* SrCaLu₂O₅ (No. 36), Lu hopping between interstitial positions, ion charge: 2, path: the easiest: ML-HSE06 on a learned potential's paths diffusion barrier 1.46 eV
* CdS (No. 192), vacancy-mediated Cd self-diffusion, ion charge: 2, path: the easiest: ML-r2SCAN on a learned potential's paths diffusion barrier 0.65 eV
* Ta2GeGa3 (C2221), Ga migration by the vacancy mechanism, path: the easiest: ML-r2SCAN on a learned potential's paths diffusion barrier 0.60 eV
* Rh₂C (No. 164), vacancy-mediated Rh self-diffusion, path: the easiest: ML-r2SCAN on a learned potential's paths diffusion barrier 1.86 eV
* HfZrSnAs₂O₉ (No. 215), vacancy-mediated Zr self-diffusion, ion charge: 2, path: the easiest: ML-r2SCAN on a learned potential's paths diffusion barrier 3.16 eV
* Mn2VGe (P4mm), Mn migration by the vacancy mechanism, path: the easiest: ML-r2SCAN on a learned potential's paths diffusion barrier 0.75 eV
* Al24Ga8Sb4As7P21 (Cmm2), Ga migration by the vacancy mechanism, charge: 3, path: the easiest: ML-r2SCAN on a learned potential's paths diffusion barrier 1.86 eV
* SrAl₂O₄ (No. 62), vacancy-mediated O self-diffusion, ion charge: -2, path: the easiest: ML-r2SCAN on a learned potential's paths diffusion barrier 0.81 eV
* HgCd3Se4 (P-43m), Cd migration by the vacancy mechanism, charge: 2, path: the easiest: ML-HSE06 on a learned potential's paths diffusion barrier 0.96 eV
* Y21Ga3Cu8S48 (P4/nmm), S migration by the interstitial mechanism, path: the easiest: ML-r2SCAN on a learned potential's paths diffusion barrier 0.78 eV
* Ti₃Zn₄Ge₂ (No. 180), vacancy-mediated Ge self-diffusion, path: the easiest: ML-r2SCAN on a learned potential's paths diffusion barrier 1.05 eV
* Cu₃Te₄ (No. 12), Cu hopping between interstitial positions, path: the easiest: ML-r2SCAN+rVV10 on a learned potential's paths diffusion barrier 0.27 eV
* GeSb₄Se₇ (No. 164), vacancy-mediated Se self-diffusion, ion charge: -2, path: the easiest: ML-HSE06 on a learned potential's paths diffusion barrier 0.89 eV
* MgInCrO₄ (No. 74), Mg hopping between interstitial positions, ion charge: 2, path: the easiest: ML-r2SCAN on a learned potential's paths diffusion barrier 0.41 eV
* Cd₂CuO₃ (No. 71), vacancy-mediated Cd self-diffusion, ion charge: 2, path: the easiest: ML-r2SCAN on a learned potential's paths diffusion barrier 0.91 eV
* BeAlSe₂ (No. 122), vacancy-mediated Be self-diffusion, ion charge: 1, path: the easiest: ML-r2SCAN on a learned potential's paths diffusion barrier 1.35 eV
* SrMg₃Cu₂ (No. 191), vacancy-mediated Mg self-diffusion, path: the easiest: ML-r2SCAN on a learned potential's paths diffusion barrier 0.49 eV
* AgInSe₂ (No. 122), vacancy-mediated Ag self-diffusion, ion charge: 1, path: the easiest: ML-r2SCAN on a learned potential's paths diffusion barrier 0.58 eV
* RbPSeS₂ (No. 71), Se hopping between interstitial positions, ion charge: 2, path: the easiest: ML-HSE06 on a learned potential's paths diffusion barrier 0.43 eV
* MgMo5Cl2O15 (Cm), Cl migration by the vacancy mechanism, charge: 2, path: the easiest: ML-r2SCAN on a learned potential's paths diffusion barrier 1.21 eV
* Sn₂Ge₂Sb₅ (No. 166), Sn hopping between interstitial positions, path: the easiest: ML-r2SCAN+rVV10 on a learned potential's paths diffusion barrier 0.41 eV
* Cs₃Ba₂TaO₆ (No. 12), Ta hopping between interstitial positions, ion charge: 1, path: the easiest: ML-r2SCAN+rVV10 on a learned potential's paths diffusion barrier 1.68 eV
* KFe3Al6Si6O21(BO3)3F (R3m), F migration by the vacancy mechanism, charge: -1, path: the easiest: ML-HSE06 on a learned potential's paths diffusion barrier 4.84 eV
* TiTa2Ge2 (P4/mbm), Ti migration by the interstitial mechanism, path: the easiest: ML-r2SCAN on a learned potential's paths diffusion barrier 0.64 eV
* Ca₃ZrSi₂O₉ (No. 14), Ca hopping between interstitial positions, ion charge: 2, path: the easiest: ML-HSE06 on a learned potential's paths diffusion barrier 0.94 eV
* Li₂TaSbO₆ (No. 148), Ta hopping between interstitial positions, ion charge: 2, path: the easiest: ML-r2SCAN on a learned potential's paths diffusion barrier 2.47 eV
* NaLu₂Zn₂GaS₇ (No. 8), vacancy-mediated Na self-diffusion, ion charge: 1, path: the easiest: ML-HSE06 on a learned potential's paths diffusion barrier 0.82 eV
* Al3CrCoNi6Rh (R-3m), Ni migration by the vacancy mechanism, path: the easiest: ML-r2SCAN on a learned potential's paths diffusion barrier 1.19 eV
* LiCdAs (No. 216), vacancy-mediated Li self-diffusion, ion charge: 3, path: the easiest: ML-r2SCAN on a learned potential's paths diffusion barrier 0.84 eV
* K2NaFeO3 (P-1), O migration by the vacancy mechanism, charge: -2, path: the easiest: ML-HSE06 on a learned potential's paths diffusion barrier 0.73 eV
* Dy2MnPdO6 (P21/c), Dy migration by the interstitial mechanism, charge: 2, path: the easiest: ML-r2SCAN on a learned potential's paths diffusion barrier 1.61 eV